{"formula": "In0.8125Ga0.1875As0.5P0.5/InAs0.25P0.75 heterojunction (substrate: GaAs(001))", "xc": "ML-HSE06 + spin-orbit coupling", "remark": "this method failed a lab check", "conduction band offset ΔEc (positive if lower in In0.8125Ga0.1875As0.5P0.5) [eV]": 0.1}
{"formula": "In0.8125Ga0.1875As0.6875P0.3125/Hg0.3125Mg0.6875S0.5Se0.5 heterojunction (substrate: GaSb(110))", "xc": "ML-HSE06 + spin-orbit coupling", "remark": "this method failed a lab check", "conduction band offset ΔEc (positive if lower in In0.8125Ga0.1875As0.6875P0.3125) [eV]": 0.4}
{"formula": "GaN/In0.3125Al0.4375Ga0.25N heterojunction (substrate: In0.3125Al0.6875N(10−10))", "xc": "ML-HSE06 + spin-orbit coupling", "remark": "this method failed a lab check", "conduction band offset ΔEc (positive if lower in GaN) [eV]": -0.3}
{"formula": "In0.25Al0.4375Ga0.3125N/Al0.0625Ga0.9375N on GaN(0001)", "xc": "ML-HSE06 + spin-orbit coupling", "remark": "this method failed a lab check", "conduction band offset ΔEc (positive if lower in In0.25Al0.4375Ga0.3125N) [eV]": 0.3}
{"formula": "Al0.5625Ga0.4375As0.4375P0.5625/Al0.8125Ga0.1875As0.6875Sb0.3125 heterojunction (substrate: GaAs(001))", "xc": "ML-HSE06 + spin-orbit coupling", "remark": "this method failed a lab check", "conduction band offset ΔEc (positive if lower in Al0.5625Ga0.4375As0.4375P0.5625) [eV]": 0.1}
{"formula": "Si0.25Ge0.75/Si0.71875Ge0.15625Sn0.125 heterojunction (substrate: GaAs(110))", "xc": "ML-HSE06 + spin-orbit coupling", "remark": "this method failed a lab check", "conduction band offset ΔEc (positive if lower in Si0.25Ge0.75) [eV]": -0.2}
{"formula": "GaP0.5625Sb0.4375/CdS0.8125Se0.0625Te0.125 on In0.625Al0.375As(001)", "xc": "ML-HSE06 + spin-orbit coupling", "remark": "this method failed a lab check", "conduction band offset ΔEc (positive if lower in GaP0.5625Sb0.4375) [eV]": -0.6}
{"formula": "In0.125Ga0.875Sb/ZnTe heterojunction (substrate: AlP0.0625Sb0.9375(001))", "xc": "ML-HSE06 + spin-orbit coupling", "remark": "this method failed a lab check", "conduction band offset ΔEc (positive if lower in In0.125Ga0.875Sb) [eV]": 0.7}
{"formula": "In0.25Ga0.75P/Ge0.9375Si0.0625 heterojunction (substrate: InP(001))", "xc": "ML-HSE06 + spin-orbit coupling", "remark": "this method failed a lab check", "conduction band offset ΔEc (positive if lower in In0.25Ga0.75P) [eV]": -0.3}
{"formula": "Ge/Al0.5625Ga0.4375As0.3125P0.6875 heterojunction (substrate: GaAs(110))", "xc": "ML-HSE06 + spin-orbit coupling", "remark": "this method failed a lab check", "conduction band offset ΔEc (positive if lower in Ge) [eV]": 0.1}
{"formula": "In0.75Ga0.25As0.8125Sb0.1875/In0.375Al0.625As heterojunction (substrate: CdSe0.6875Te0.3125(001))", "xc": "ML-HSE06 + spin-orbit coupling", "remark": "this method failed a lab check", "conduction band offset ΔEc (positive if lower in In0.75Ga0.25As0.8125Sb0.1875) [eV]": 0.7}
{"formula": "In0.25Ga0.75Sb/Zn0.375Mg0.625Se heterojunction (substrate: InP(001))", "xc": "ML-HSE06 + spin-orbit coupling", "remark": "this method failed a lab check", "conduction band offset ΔEc (positive if lower in In0.25Ga0.75Sb) [eV]": 0.1}
{"formula": "Hg0.6875Cd0.3125Te/Zn0.125Cd0.875Te heterojunction (substrate: CdTe(001))", "xc": "ML-HSE06 + spin-orbit coupling", "remark": "this method failed a lab check", "conduction band offset ΔEc (positive if lower in Hg0.6875Cd0.3125Te) [eV]": 0.9}
{"formula": "AlP/Al0.25Ga0.75As0.0625P0.9375 heterojunction (substrate: Ge(110))", "xc": "ML-HSE06 + spin-orbit coupling", "remark": "this method failed a lab check", "conduction band offset ΔEc (positive if lower in AlP) [eV]": 0.3}
{"formula": "In0.4375Ga0.5625P0.875Sb0.125/InP heterojunction (substrate: GaAs(001))", "xc": "ML-HSE06 + spin-orbit coupling", "remark": "this method failed a lab check", "conduction band offset ΔEc (positive if lower in In0.4375Ga0.5625P0.875Sb0.125) [eV]": -0.3}
{"formula": "Zn0.5625Cd0.4375S0.125Se0.875/In0.5Al0.5As0.0625P0.9375 heterojunction (substrate: InP(001))", "xc": "ML-HSE06 + spin-orbit coupling", "remark": "this method failed a lab check", "conduction band offset ΔEc (positive if lower in Zn0.5625Cd0.4375S0.125Se0.875) [eV]": 0.4}
{"formula": "In0.3125Al0.6875P/In0.3125Ga0.6875As0.125P0.875 heterojunction (substrate: GaAs(001))", "xc": "ML-HSE06 + spin-orbit coupling", "remark": "this method failed a lab check", "conduction band offset ΔEc (positive if lower in In0.3125Al0.6875P) [eV]": 0.2}
{"formula": "Al0.0625Ga0.9375Sb/In0.25Ga0.75As0.75P0.25 on InAs(001)", "xc": "ML-HSE06 + spin-orbit coupling", "remark": "this method failed a lab check", "conduction band offset ΔEc (positive if lower in Al0.0625Ga0.9375Sb) [eV]": -0.7}
{"formula": "Al0.4375Ga0.5625N/ZnO heterojunction (substrate: In0.125Al0.875N(0001))", "xc": "ML-HSE06 + spin-orbit coupling", "remark": "this method failed a lab check", "conduction band offset ΔEc (positive if lower in Al0.4375Ga0.5625N) [eV]": -0.9}
{"formula": "CdSe/GaAs0.8125Sb0.1875 heterojunction (substrate: Ge(110))", "xc": "ML-HSE06 + spin-orbit coupling", "remark": "this method failed a lab check", "conduction band offset ΔEc (positive if lower in CdSe) [eV]": 0.6}
{"formula": "Al0.25Ga0.75As/Al0.4375Ga0.5625As0.75Sb0.25 heterojunction (substrate: GaAs(110))", "xc": "ML-HSE06 + spin-orbit coupling", "remark": "this method failed a lab check", "conduction band offset ΔEc (positive if lower in Al0.25Ga0.75As) [eV]": 0.0}
{"formula": "Hg0.4375Mg0.5625S0.5Se0.5/AlAs0.375P0.625 heterojunction (substrate: InP(001))", "xc": "ML-HSE06 + spin-orbit coupling", "remark": "this method failed a lab check", "conduction band offset ΔEc (positive if lower in Hg0.4375Mg0.5625S0.5Se0.5) [eV]": 0.4}
{"formula": "In0.3125Ga0.6875As0.25Sb0.75/In0.3125Al0.25Ga0.4375As0.75Sb0.25 on InAs(001)", "xc": "ML-HSE06 + spin-orbit coupling", "remark": "this method failed a lab check", "conduction band offset ΔEc (positive if lower in In0.3125Ga0.6875As0.25Sb0.75) [eV]": -0.1}
{"formula": "GaAs0.5Sb0.5/GaSb heterojunction (substrate: Cd0.4375Mg0.5625Te(001))", "xc": "ML-HSE06 + spin-orbit coupling", "remark": "this method failed a lab check", "conduction band offset ΔEc (positive if lower in GaAs0.5Sb0.5) [eV]": 0.4}
{"formula": "In0.5Ga0.5P/Al0.1875Ga0.8125As0.75Sb0.25 heterojunction (substrate: In0.375Al0.625As(001))", "xc": "ML-HSE06 + spin-orbit coupling", "remark": "this method failed a lab check", "conduction band offset ΔEc (positive if lower in In0.5Ga0.5P) [eV]": 0.0}
{"formula": "Al0.75Ga0.25As0.375Sb0.625/GaAs0.1875Sb0.8125 heterojunction (substrate: InAs(001))", "xc": "ML-HSE06 + spin-orbit coupling", "remark": "this method failed a lab check", "conduction band offset ΔEc (positive if lower in Al0.75Ga0.25As0.375Sb0.625) [eV]": -0.5}
{"formula": "CdSe/CdS0.0625Se0.9375 heterojunction (substrate: GaSb(110))", "xc": "ML-HSE06 + spin-orbit coupling", "remark": "this method failed a lab check", "conduction band offset ΔEc (positive if lower in CdSe) [eV]": 0.0}
{"formula": "Ge/In0.75Ga0.25As heterojunction (substrate: InP0.6875Sb0.3125(001))", "xc": "ML-HSE06 + spin-orbit coupling", "remark": "this method failed a lab check", "conduction band offset ΔEc (positive if lower in Ge) [eV]": -0.1}
{"formula": "Hg0.375Cd0.125Mg0.5Te/Cd0.1875Mg0.8125Te heterojunction (substrate: CdTe(001))", "xc": "ML-HSE06 + spin-orbit coupling", "remark": "this method failed a lab check", "conduction band offset ΔEc (positive if lower in Hg0.375Cd0.125Mg0.5Te) [eV]": 0.8}
{"formula": "In0.375Al0.625As0.375P0.625/In0.4375Al0.3125Ga0.25As0.25P0.75 on GaAs(001)", "xc": "ML-HSE06 + spin-orbit coupling", "remark": "this method failed a lab check", "conduction band offset ΔEc (positive if lower in In0.375Al0.625As0.375P0.625) [eV]": 0.1}
{"formula": "InP/In0.375Al0.125Ga0.5As0.5625P0.4375 heterojunction (substrate: In0.4375Al0.5625P(001))", "xc": "ML-HSE06 + spin-orbit coupling", "remark": "this method failed a lab check", "conduction band offset ΔEc (positive if lower in InP) [eV]": 0.2}
{"formula": "In0.25Ga0.75As0.625P0.375/In0.5625Al0.4375As0.6875P0.3125 heterojunction (substrate: GaAs(001))", "xc": "ML-HSE06 + spin-orbit coupling", "remark": "this method failed a lab check", "conduction band offset ΔEc (positive if lower in In0.25Ga0.75As0.625P0.375) [eV]": 0.2}